Surrogate-model predictions

Q: What does ML-predicted r²SCAN+rVV10 give for a film of PdGe(111) on ZrS2(0001) (remark: this method failed a lab check: work of separation)?
A: The ideal work of separation (W_sep) is 0.89 J m⁻².

Q: What does ML-predicted r²SCAN+rVV10 give for a film of MoP2(010) on PbSe(100) (remark: this method failed a lab check: work of separation)?
A: The ideal work of separation (W_sep) is 0.6 J m⁻².

Q: What does ML-predicted r²SCAN+rVV10 give for a film of UO3(110) on NdOCl(001)?
A: The ideal work of separation (W_sep) is 0.88 J m⁻².

Task: estimate the ML-predicted r²SCAN+rVV10 result for a film of Ir3Si4(100) on tetragonal BaTiO3(100) (remark: this method failed a lab check: work of separation).
Answer: ideal work of separation (W_sep) 2.01 J m⁻²

Task: estimate the ML-predicted r²SCAN+rVV10 result for a film of TiRe(100) on LiO(0001) (remark: this method failed a lab check: work of separation).
Answer: ideal work of separation (W_sep) 7.21 J m⁻²

Q: What does ML-predicted r²SCAN+rVV10 give for a film of ScB12(111) on YCu5(0001)?
A: The ideal work of separation (W_sep) is 5.3 J m⁻².

Q: What does ML-predicted r²SCAN+rVV10 give for a film of YP(100) on RbO(001) (remark: this method failed a lab check: work of separation)?
A: The ideal work of separation (W_sep) is 0.25 J m⁻².

Task: estimate the ML-predicted r²SCAN+rVV10 result for P63/mmc NbSe2(0001) on P21/c Co2Al9(101).
Answer: ideal work of separation (W_sep) 1.58 J m⁻²

Q: What does ML-predicted r²SCAN+rVV10 give for a film of Fe(110) on Ag2SO4(011) (remark: this method failed a lab check: work of separation)?
A: The ideal work of separation (W_sep) is 1.47 J m⁻².

Q: What does ML-predicted r²SCAN+rVV10 give for a film of V3Sn(110) on Nb5Ge3(110)?
A: The ideal work of separation (W_sep) is 5.16 J m⁻².

Q: What does ML-predicted r²SCAN+rVV10 give for a film of TiSi2(111) [Fddd] on Cu3NbSe4(110) (remark: this method failed a lab check: work of separation)?
A: The ideal work of separation (W_sep) is 0.91 J m⁻².

Q: What does ML-predicted r²SCAN+rVV10 give for Cmcm YGe3(010) on I41/amd TiO2(101) (remark: this method failed a lab check: work of separation)?
A: The ideal work of separation (W_sep) is 1.82 J m⁻².

Q: What does ML-predicted r²SCAN+rVV10 give for a film of Pt(110) on Mo2N(100)?
A: The ideal work of separation (W_sep) is 4.05 J m⁻².

Q: What does ML-predicted r²SCAN+rVV10 give for a film of Ni(111) on MoP(10-10)?
A: The ideal work of separation (W_sep) is 4.19 J m⁻².

Q: What does ML-predicted r²SCAN+rVV10 give for Fd-3m ZrW2(111) on I4/mcm TiSb2(112)?
A: The ideal work of separation (W_sep) is 4.1 J m⁻².

Q: What does ML-predicted r²SCAN+rVV10 give for a film of Ti2Se(100) on SiO2(001) [P4_12_12] (remark: this method failed a lab check: work of separation)?
A: The ideal work of separation (W_sep) is 2.47 J m⁻².